formula & symmetry & theory & α$_{el}$ [Å³ per formula unit] \\
\hline
PtMn$_2$O$_6$ & Cmmm, orthorhombic & ML-HSE06 & 16.2 \\
ZnSrBaAs$_2$ & Cmc2$_1$, orthorhombic & ML-r2SCAN and r2SCAN+rVV10 & 25.0 \\
Au$_2$ZnSrSe$_6$S & P$\bar{1}$, triclinic & ML-HSE06 & 43.9 \\
Cd$_3$MgSr$_2$P$_4$ & I4/mcm, tetragonal & ML-HSE06 & 39.1 \\
ZnCaSb & C2/m, monoclinic & ML-r2SCAN and r2SCAN+rVV10 & 16.2 \\
LiB2O2N & I-4m2 & ML-HSE06 & 4.25 \\
VNb$_2$Ca$_3$O$_9$ & P$\bar{3}$m1, trigonal & ML-HSE06 & 27.5 \\
V$_3$ErBa$_2$O$_{11}$ & P$\bar{1}$, triclinic & ML-HSE06 & 28.3 \\